Estimated by a model fitted to DFT

formula & functional & ideal work of separation (W_sep) [J/m^2] \\
\hline
film of K3Sb(10-10) on LiAlGe(110) & surrogate r2SCAN+rVV10 & 0.42 \\
film of CdCN2(11-20) on KBr(110) & surrogate r2SCAN+rVV10 & 0.62 \\